Estimates for ideal, clean interfaces

Crystal, Method, Remark, Interfacial work of separation [J m⁻²]
Cmcm LaRh(001) on P-3m1 SnSe2(0001), ML-r2SCAN+rVV10, this method failed a lab check: work of separation, 2.37
CaS (100) with a TaS₂ (0001) overlayer, ML-r2SCAN+rVV10, this method failed a lab check: work of separation, 0.42